Within ML-r2SCAN+rVV10, a (116)-oriented surface of CoFe$_{4}$ in I4/mmm is found to have a surface energy per unit area of 3.1 J/m².

Within ML-r2SCAN+U, the (0001) surface of LiCdMoF6 in P-31c is found to have an ionization potential of 6.1 eV.

Within ML-r2SCAN meta-GGA, glassy In$_{2}$O$_{3}$-SnO$_{2}$-HfO$_{2}$ (23.4 mol% SnO$_{2}$ and 20.3 mol% HfO$_{2}$, balance In$_{2}$O$_{3}$) (remark: a learned potential made the glass) is found to have a low-frequency dielectric constant of 17.

glassy SiO$_{2}$-Na$_{2}$O-P$_{2}$O$_{5}$-CaO (20.7 mol% Na$_{2}$O, 12.7 mol% P$_{2}$O$_{5}$ and 8 mol% CaO, balance SiO$_{2}$) was studied in ML-r2SCAN+rVV10 (remark: a learned potential made the glass), where its mass density equals 2.4 g/cm³.

amorphous Sb79Ni7Zn8Te6 oxide was studied in ML-r2SCAN+rVV10 (remark: a learned potential made the glass), where its Young's modulus equals 80 GPa.

Within ML-r2SCAN meta-GGA, Sn and Pt on each other's sites in NiSn2Pt2 in I4/mmm (charge: 0) is found to have an energy cost of swapping two nearby atoms of 1.8 eV.

Within ML-r2SCAN+rVV10, the (10-10) surface of La3CuS5 in P63/mcm is found to have an ionization potential of 4.8 eV.

Ag migration by the vacancy mechanism in Ag2CdSnSe2S2 in C2 (charge: 1, path: the easiest) was studied in ML-r2SCAN on a learned potential's paths, where its migration energy equals 0.5 eV.

Within ML-r2SCAN+rVV10, Ti$_{3}$Ca$_{2}$S$_{8}$ in C2/m is found to have a formation enthalpy of -1.8 eV atom⁻¹.

A (210)-oriented surface of Cd$_{2}$Th$_{3}$N in P4$_{1}$32 was studied in ML-r2SCAN meta-GGA, where its workfunction equals 3.2 eV.

Within ML-r2SCAN+U and HSE06, Cu$_{2}$Ti$_{2}$Si$_{2}$P$_{4}$O$_{19}$ in P-1 is found to have an ε$_{∞}$ of 3.1.

Ta$_\text{Li}$ in TaLiO$_{3}$ in R3c (in the growth limit that most favours this defect) was studied in ML-r2SCAN with HSE06 band edges (remark: further charges may be stable), where its formation energy (E$_{F}$ = E$_{g}$/2) equals -2.7 eV.

Within ML-r2SCAN meta-GGA, a (21-31)-oriented surface of Ni$_{3}$Hf$_{5}$ in P6$_{3}$/mcm is found to have a workfunction of 3.8 eV.

Within ML-r2SCAN meta-GGA, Nb$_{2}$TiTa$_{2}$ZrTe$_{12}$ in Cm is found to have a shear modulus of 18 GPa.

C17H12BrNO in P-1 (at 300 K) was studied in ML-r2SCAN meta-GGA, where its lattice thermal conductivity κ$_{l}$ in the absence of isotopic disorder equals 1.5 W m⁻¹ K⁻¹.

Within ML-HSE06 hybrid DFT, a (001)-oriented surface of Rh$_{2}$O$_{3}$(II) (from the bulk band edges) is found to have an ionization potential of 7.2 eV.